Crystal	Symmetry	Functional	Absorption coefficient at 589 nm from direct transitions [per μm]
C13H19NO2	P-1	ML-r2SCAN+rVV10 shifted to the HSE06 gap	0.0
Li5Hf6O18	P1, #1	ML-r2SCAN shifted to the HSE06 gap	0.0
Sr3Ge3(PO4)4	P21/c, #14	ML-r2SCAN shifted to the HSE06 gap	0.0
Sr3WN4	Pmn21	ML-r2SCAN shifted to the HSE06 gap	0.0
NaCo2O4	C2/c, #15	ML-r2SCAN+U shifted to the HSE06 gap	0.0
ScRuTaO6	P42nm, #102	ML-r2SCAN shifted to the HSE06 gap	0.2
C4H2CdN2O2	C2/c	ML-r2SCAN+rVV10 shifted to the HSE06 gap	0.0
CuInHfSe3	Ibam, #72	ML-r2SCAN shifted to the HSE06 gap	10.8